Throughout this document, values are a machine-learned model's estimates of what the named functional would produce, not calculations or measurements. Some random noise has been added.

We report the ML-HSE06 hybrid DFT stepwise interstitial binding energy for interstitial Na held at a single Al2V defect in Ge (remark: all defects neutral) as about 1.7 eV.
The table lists the ML-HSE06 hybrid DFT total binding energy (energy released on assembling the neutral cluster from isolated neutral defects) for a dopant-vacancy complex of composition Se2MgV in diamond cubic Si as 7.6 eV.
Property: total vacancy-dopant binding energy; system: a vacant site bordered by two Se and one P in substitutional positions in diamond-cubic Ge (Fd-3m) (remark: all defects neutral); ML-HSE06 hybrid DFT value: about 5.9 eV.
Entry for a substitutional titanium dopant next to a substitutional ruthenium dopant in silicon: ML-HSE06 hybrid DFT binding energy (energy released on pairing) for neutral pair from neutral constituents = 1.57 eV.
Note that the ML-HSE06 hybrid DFT binding energy (positive if they attract) (between neutral defects) for a defect pair of a N atom occupying a Si lattice site and an Y atom occupying a Si lattice site in zinc-blende Si0.5Ge0.5 (alloy in an ordered configuration) is about 1.9 eV.
